Surrogate-model predictions for known or invented materials (not calculations):

1. tetragonal CaO₄Sr₃ in #139: ML-DFT (r2SCAN) formation energy -3.02 eV per atom